amorphous Y/P-doped Nb2O5 (14 cation % Y and 9 cation % P) by ML-r²SCAN+rVV10 (remark: a learned potential made the glass) => mass density (ρ) 4.3 g/cm^3
amorphous Si94Ta6 oxynitride with 17% N by ML-r²SCAN+rVV10 (remark: a learned potential made the glass) => mass density (ρ) 2.8 g/cm^3
amorphous Fe67Si15P11Sr7 by ML-r²SCAN (remark: a learned potential made the glass) => mass density (ρ) 6.1 g/cm^3
amorphous antimony-phosphorus-tellurium-sulfur (15 at.% Sb, 5 at.% P, 76 at.% Te and 4 at.% S) by ML-r²SCAN+rVV10 (remark: a learned potential made the glass) => mass density (ρ) 5.6 g/cm^3
amorphous P-doped HfO2 (9 cation % P) by ML-r²SCAN+rVV10 (remark: a learned potential made the glass) => mass density (ρ) 8.8 g/cm^3
amorphous Hf62Ni38 oxynitride with 39% N by ML-r²SCAN+rVV10 (remark: a learned potential made the glass) => mass density (ρ) 9.0 g/cm^3
amorphous Ta-Zr-Si-O (cation ratio Ta:Zr:Si = 58:33:9) by ML-r²SCAN+rVV10 (remark: a learned potential made the glass) => mass density (ρ) 6.6 g/cm^3
amorphous zirconium-barium-molybdenum-boron (58 at.% Zr, 17 at.% Ba, 11 at.% Mo and 14 at.% B) by ML-r²SCAN (remark: a learned potential made the glass) => mass density (ρ) 5.8 g/cm^3
amorphous (Hf0.6Te0.4)O2 by ML-r²SCAN+rVV10 (remark: a learned potential made the glass) => mass density (ρ) 7.4 g/cm^3
amorphous Zn32Ag30W29Mg9 oxide by ML-r²SCAN+rVV10 (remark: a learned potential made the glass) => mass density (ρ) 6.7 g/cm^3
amorphous Sr-Y-La-O (cation ratio Sr:Y:La = 54:32:14) by ML-r²SCAN+rVV10 (remark: a learned potential made the glass) => mass density (ρ) 4.8 g/cm^3
amorphous silicon-tellurium-selenium (16 at.% Si, 47 at.% Te and 37 at.% Se) by ML-r²SCAN+rVV10 (remark: a learned potential made the glass) => mass density (ρ) 4.6 g/cm^3
amorphous silicon-sulfur (21 at.% Si and 79 at.% S) by ML-r²SCAN+rVV10 (remark: a learned potential made the glass) => mass density (ρ) 2.0 g/cm^3
amorphous cobalt-zirconium (92 at.% Co and 8 at.% Zr) by ML-r²SCAN (remark: a learned potential made the glass) => mass density (ρ) 8.7 g/cm^3
amorphous Hf-W-O (cation ratio Hf:W = 74:26) by ML-r²SCAN+rVV10 (remark: a learned potential made the glass) => mass density (ρ) 8.1 g/cm^3
amorphous cobalt-yttrium-boron (72 at.% Co, 16 at.% Y and 12 at.% B) by ML-r²SCAN (remark: a learned potential made the glass) => mass density (ρ) 7.3 g/cm^3